1. tetragonal Sr$_{2}$IrRhO$_{6}$ (#87): ML-r2SCAN+U degree of transport spin polarisation -100 %
2. tetragonal Ti$_{3}$Co$_{2}$SiC$_{3}$ (#123): ML-r²SCAN absolute spin polarisation at the Fermi level 0.3 %
3. hexagonal InN (indium nitride) (#186), point defect Nd$_\text{i}$: ML-r2SCAN, against HSE06's band edges (remark: 4f levels left out) distance of the deepest charge transition level from the closer band edge 0.135 eV
4. rhombohedral Mg$_{3}$NiSi$_{2}$O$_{8}$ (#166), calculated at 300 K: ML-r2SCAN+U lattice thermal conductivity at a crystallite size of 100 nm 11.7 W/(m·K)
5. cubic NpB$_{6}$ (neptunium hexaboride) (#221): ML-r²SCAN reflectivity at 650 nm 43.6 %
6. tetragonal Sr$_{7}$Ca$_{2}$La$_{4}$Zn$_{2}$Ni$_{5}$ (#99): ML-r²SCAN ε″ (interband, 0.75 eV) 42.9
7. cubic Co$_{2}$Ru$_{2}$O$_{7}$ (#227): ML-r2SCAN+U phonon contribution to the Helmholtz free energy (T = 600 K) -47 meV atom⁻¹
8. tetragonal LaSr$_{2}$CaRh (#123): ML-r²SCAN max. plasma freq. 2.97 eV
9. orthorhombic Zn$_{2}$PdO$_{4}$(111) slab (#65): ML-r²SCAN estimated surface electronic gap 0.72 eV
10. InGeTe3 (P-31m): ML-HSE optical index n 3.30
11. hexagonal CrInWS (#194): ML-r²SCAN C11 177 GPa
12. tetragonal ThB$_{4}$ (thorium tetraboride) (#127): ML-r²SCAN rms electron group velocity at E$_{F}$ 7.25 ×10⁵ m/s
13. polar orthorhombic ZrO$_{2}$(110)/Cu$_{2}$O(110), lattice match 2: ML-r2SCAN+rVV10 interface dipole potential step ΔV -0.79 eV
14. tetragonal Ta$_{5}$WSb$_{2}$ (#123): ML-r²SCAN hydrostatic bulk modulus 184 GPa
15. rhombohedral KPrSe$_{2}$ (#166): ML-r2SCAN+rVV10 and r2SCAN electron-polaron binding energy E$_{b}$ 50 meV
16. monoclinic Mn$_{2}$Co$_{2}$GaGe (#10): ML-r²SCAN ε″ (interband, 3 eV) 14.7
17. orthorhombic BaGa (#63): ML-r²SCAN CIELAB lightness 73.8
18. orthorhombic MoCr$_{6}$Ga$_{5}$ (#71): ML-r²SCAN Poisson's ratio (μ) 0.227
19. rhombohedral Ba$_{2}$Sb$_{3}$Ir (#166): ML-r²SCAN density of states at the Fermi level 0.408 per eV per atom
20. monoclinic Ba$_{2}$HfTi$_{5}$Ru$_{3}$O$_{8}$ (#6): ML-r²SCAN Debye temperature 456 K
21. rhombohedral LaSc$_{2}$HfRh$_{4}$ (#166): ML-r²SCAN hydrostatic bulk modulus 113 GPa
22. Gd2Sc2Ga4Te9 (Pnnm): ML-vdW-DF3-opt2 D$_{calc}$ 6.19 g/cm3
23. BaSrGdBiO6 (P-1): ML-r²SCAN density of states effective mass of holes 5.5 m_e
24. Th12MgAgBi10 (P312): ML-r2SCAN+rVV10 cohesion energy calculated with SO coupling 4.55 eV per atom
25. AgKIrF6 (P312): ML-r²SCAN gap to the next-higher conduction band in the same spin channel 2.71 eV
26. rhombohedral SrLaSeS (#160): ML-r2SCAN+rVV10 volume-normalized absorption cross section of a small nanosphere in water (400–700 nm) 9.4 μm²/μm³
27. rhombohedral KLi$_{2}$YI$_{6}$ (#146): ML-r2SCAN + spin-orbit coupling conduction-band spin splitting 2.4 meV
28. trigonal Ba$_{2}$CaSe$_{3}$ (#164): ML-r2SCAN+rVV10 slope of E$_{g}$ versus pressure -47 meV/GPa
29. rhombohedral Be$_{4}$Zn$_{2}$Co$_{4}$Bi$_{2}$As$_{3}$ (#146): ML-GGA-PBEsol Young's modulus E 118 GPa
30. tetragonal Ba$_{2}$FeCu$_{3}$Sn$_{4}$ (#115): ML-r²SCAN max. plasma freq. 3.66 eV
31. Si3GeH48C16O12 (P1): ML-r2SCAN+rVV10 shifted to the HSE06 gap energy at which direct absorption first reaches 10 per micrometre 7.63 eV
32. monoclinic C$_{10}$H$_{14}$O$_{3}$S$_{2}$(100) slab (#4): ML-r²SCAN occupied surface-state energy relative to the VBM 0.184 eV